| Compound | Symmetry | Functional | Bulk modulus [GPa] |
|---|---|---|---|
| monoclinic Co3CaO6 | C2 | ML-r2SCAN+U | 129 |
| cubic ZnIrTiSc | F-43m | ML-r2SCAN | 152 |